formula, symmetry, system, theory, remark, result
Al48HfGe11O96, C2/m, at 300 K, ML-DFT (r2SCAN), -, isotope-pure lattice thermal conductivity (LTC) 21.0 W m-1 K-1
MgAs2, P43212, -, ML-DFT (r2SCAN), -, hole effective mass m_h* 1.18 m_0
ZrTiCuGa, F-43m, -, ML-DFT (r2SCAN), -, ρ(300 K) 76 uOhm cm
cubic HfRu(111) contact to cubic InSb(100), -, -, ML-r2SCAN+rVV10 with HSE06 band edges, this method failed a lab check, barrier height Φ_Bn -0.10 eV
CuPd(110) on KBr(110) (rock salt structure), -, -, ML-r2SCAN+rVV10, this method failed a lab check, interfacial cleavage energy 0.61 J m⁻²
Fr5NaMg3H12, No. 64, -, ML-DFT (r2SCAN), -, estimated energy band gap 3.41 eV
H18C26IN3O6, P-1, -, ML-DFT (r2SCAN), without LO-TO splitting, top zone-centre optical mode 3317 1/cm
body-centered tetragonal In(001)/orthorhombic Na2PtO2(001), -, -, ML-r2SCAN+rVV10, this method failed a lab check, work of separation (WoS) 0.55 J m⁻²
Ba2La2Mo2Se2O15, No. 2, -, ML-r2SCAN+rVV10, -, average electron effective mass 8.7 m_0
Y3Ru2Hg, No. 164, -, ML-DFT (r2SCAN), -, ρ(300 K) 15.7 uOhm cm
"amorphous aluminum yttrium hafnium oxynitride (Y/(Al+Y+Hf) = 0.31, Hf/(Al+Y+Hf) = 0.28, N/(N+O) = 0.47)", -, -, ML-r2SCAN+rVV10, a learned potential made the glass, elastic modulus (E) 141 GPa
KBiTe2, No. 227, -, ML-r2SCAN+rVV10, -, "lattice contribution to the thermal conductivity at 300 K (directional average, single isotope per element, r2SCAN + BTE) 1.01 W m-1 K-1"
HfTeSe4, No. 10, I_Te defect, ML-r2SCAN+rVV10 with HSE06 band edges, further charges may be stable, (0/+) level relative to the valence band maximum 0.79 eV
Pnma CaH2(011) on P42/mnm TiO2(101), -, -, ML-r2SCAN+rVV10 with HSE06 band edges, -, hole barrier from CaH2 into TiO2 0.71 eV
HfO(SO4), Pnma, -, ML-DFT (r2SCAN), -, shear modulus of elasticity 46.6 GPa
Au3Zr on amorphous SiO2, -, -, ML-DFT (r2SCAN), a learned potential made the glass, unrelaxed W_sep 0.48 J m⁻²
I-42d ZnSiAs2(100) on Fd-3m C(110), -, -, ML-r2SCAN+rVV10 with HSE06 band edges, -, hole barrier from ZnSiAs2 into C 0.76 eV
AgMg2GaS4, No. 121, (100) face, ML-DFT (r2SCAN), -, surface formation energy 0.76 J m⁻²
copper containing dissolved tin at 400 kelvin, -, -, ML-DFT (r2SCAN), -, intergranular segregation free energy -0.63 eV
MgGaO(BO3), No. 62, -, ML-r2SCAN+U and HSE06, -, optical dielectric constant 3.05
Ba2Y3InMo2O13, I-4, -, ML-DFT (PBEsol), -, shear modulus of elasticity 54 GPa
amorphous Al59Hf31W10 oxide, -, -, ML-r2SCAN+rVV10, a learned potential made the glass, volumetric mass density 5.92 g/cm3
YTiCN, No. 123, (115) face, an ML model of the study of adsorption in HSE06+D4 (starting from r2SCAN's structures), -, CO adsorption energy (HSE06+D4) -1.88 eV
amorphous Ge0.18Si0.5Te0.32, -, -, ML-r2SCAN+D3, a learned potential made the glass, formation energy per atom -0.01 eV/atom
I-42d ZnSiAs2(101) on P4mm PbTiO3(100), -, -, ML-r2SCAN+rVV10 with HSE06 band edges, -, hole barrier from ZnSiAs2 into PbTiO3 1.45 eV
VMo12Si23, No. 1, (010) face, ML-DFT (r2SCAN), -, surface formation energy 2.07 J m⁻²
MgZn3Cd8S12, No. 47, 300 K, ML-DFT (r2SCAN), -, isotope-pure lattice thermal conductivity (LTC) 5.8 W m-1 K-1
Ca2YGa6Ir6Pd, P-3m1, -, ML-DFT (r2SCAN), -, unscreened plasma frequency 3.74 eV
HfMnO3, No. 148, -, ML-r2SCAN and r2SCAN+rVV10, -, static relative permittivity 16.8
amorphous As0.33S0.67, -, -, an ML model of a learned potential, -, volumetric mass density 2.79 g/cm3
amorphous Sr0.53Al0.32Si0.15O1.31, -, -, ML-DFT (r2SCAN), a learned potential made the glass, formation energy per atom -3.18 eV/atom
orthorhombic V6Si5(110) contact to hexagonal AlN(0001)A, -, -, ML-r2SCAN+rVV10 with HSE06 band edges, this method failed a lab check, barrier height Φ_Bn 2.57 eV